Surrogate-model predictions

We ran ML-predicted r²SCAN+rVV10 on tetragonal Nb4N5(100)/A15 trichromium silicide (100) and found that its work of separation W_sep is 3.2 J m-2.

We ran ML-predicted r²SCAN+rVV10 on hexagonal Ta2AlC(0001)/triclinic CaGe2O5(010) (remark: this method failed a lab check: work of separation) and found that its work of separation W_sep is 2.3 J m-2.

When fcc gold(100)/cubic lanthanum hexaboride (111) is calculated with ML-predicted r²SCAN+rVV10, the work of separation W_sep is 1.9 J m-2.

We ran ML-predicted r²SCAN+rVV10 on cubic PtAl(100)/rock-salt potassium fluoride (100) (remark: this method failed a lab check: work of separation) and found that its work of separation W_sep is 0.6 J m-2.